Surrogate-model predictions

ML-estimated HSE06 gives Au on the C sublattice as a nearest neighbour of a single Ge atom replacing C in diamond a binding energy (positive if they attract) (Au_C(0) + Ge_C(0) → Au_C–Ge_C(0)) of 1.23 eV.
surrogate HSE06 predicts that the 1NN complex of substitutional Cd on the Sn site with substitutional Sb on the Sn site in rutile SnO2 (space group P42/mnm) has a binding energy when E_F lies at the valence band's top of -0.12 eV.
ML-HSE06 predicts that interstitial Li immediately neighbouring Fe occupying one Si site in α-quartz SiO2 has a binding energy with the Fermi level at the conduction band's bottom of 0.13 eV.
ML-estimated HSE06 predicts that Hf at a site normally held by Zr immediately neighbouring As occupying one O site in monoclinic ZrO2 has a complex binding energy for total charge +3 of 0.11 eV.
ML-predicted HSE06 gives substitutional Zn on the Ga site paired with the Mn_i defect at nearest-neighbour distance in wurtzite GaN (space group P63mc) a neutral binding energy of 2.99 eV.
surrogate HSE06 predicts that the Sc_Si-Cl_i pair in 4H-SiC has a complex binding energy, Sc_Si(-1) + Cl_i(+1) → Sc_Si–Cl_i(0) of 1.11 eV.
surrogate HSE06 gives Be on In's site next to La on Zn's site in InGaZnO4 (space group P2/m) (an ordered alloy) a complex binding energy with E_F at the valence band's top of 0.37 eV.
estimated HSE06 predicts that a nearest-neighbor pair of substitutional phosphorus on the selenium sublattice and carbon on the selenium site in bulk 2H-WSe2 has an energy gain upon C_Se(-1) + P_Se(-1) → C_Se–P_Se(-2) of -0.19 eV.
surrogate HSE06 predicts that the Ta_Ga-Cr_i pair in In0.5Ga0.5As, with In and Ga in alternate (001) planes (the real alloy is mostly random) has a pair binding energy at total charge +2 of 0.17 eV.
ML-HSE06 gives a complex of As replacing a Hf atom and an O atom occupying a Hf site in HfO2 (space group Pca21) a binding energy when E_F lies at the host's own trapped hole's level of 0.64 eV.
ML-HSE06 predicts that a complex of Ag at a site normally held by Si and interstitial Li at nearest-neighbour separation in SiGe, ordered as zinc blende (the real alloy is random) has a binding energy (positive if they attract) (between neutral defects) of 1.33 eV.
ML-HSE06 gives Bi on Ge's site next to Zn on Ge's site in alpha-Ge a binding energy for all-neutral constituents of 1.55 eV.
surrogate HSE06 gives the Li_B substitutional defect as a nearest neighbour of a single C interstitial in h-BN (space group P63/mmc) a Fermi-level-dependent binding energy at the valence band's top of 2.99 eV.
estimated HSE06 predicts that a complex of substitutional barium on the gallium sublattice and a Mo_Ga substitution in beta-Ga2O3 (space group C2/m) has an energy released by the reaction Ba_Ga(-1) + Mo_Ga(+3) → Ba_Ga–Mo_Ga(+2) of 1.29 eV.
ML-HSE06 predicts that one P atom in place of a host O atom immediately neighbouring the Na_Zn substitutional defect in wurtzite ZnO (space group P63mc) has a binding energy (positive if they attract) (Fermi level at mid-gap) of 0.49 eV.
ML-estimated HSE06 gives Si replacing an Al atom paired with a K interstitial in wurtzite AlN a fixed-charge binding energy for Si_Al(+1) + K_i(-1) → Si_Al–K_i(0) of 1.45 eV.
ML-HSE06 gives Cd on Ga's site next to Zn on Ga's site in zinc-blende GaAs (space group F-43m) a binding energy in the neutral charge state of -0.02 eV.
ML-HSE06 gives substitutional Ge on the W site and the I-on-S substitution side by side in 2H-WS2 a pair binding energy (Ge_W(-1) + I_S(+1) → Ge_W–I_S(0)) of 0.68 eV.
ML-predicted HSE06 gives the Mo vacancy adjacent to interstitial S in bulk 2H-MoS2 a binding energy of the pair in charge state -1 of 2.51 eV.
ML-predicted HSE06 gives a nearest-neighbor pair of a Ga_P substitution and substitutional aluminum on the indium sublattice in zinc-blende InP (space group F-43m) an energy lowering upon pairing, Al_In(0) + Ga_P(+4) → Al_In–Ga_P(+4) of 0.23 eV.
ML-estimated HSE06 gives the Al_Sc-Ta_Sc pair in cubic Sc2O3 (space group Ia-3) a binding energy associated with Al_Sc(0) + Ta_Sc(-2) → Al_Sc–Ta_Sc(-2) of 0.27 eV.
ML-estimated HSE06 gives a complex of a Ga_In substitution and strontium replacing an indium atom in c-In2O3 a binding energy (positive if they attract) (Ga_In(0) + Sr_In(+1) → Ga_In–Sr_In(+1)) of 0.57 eV.
estimated HSE06 gives interstitial F next to Ti occupying one La site in hexagonal La2O3 (space group P-3m1) a complex binding energy for total charge +1 of 0.4 eV.
ML-HSE06 predicts that Mo on Cd's site next to interstitial Cu in zinc-blende CdTe (space group F-43m) has a complex binding energy for total charge +2 of -0.18 eV.